Estimated by a model fitted to DFT

surrogate r²SCAN predicts that silicon-vacancy-assisted migration of silicon-site lanthanum in 4H-silicon carbide in P6_3mc (q = +3) has a migration barrier of 5.27 eV.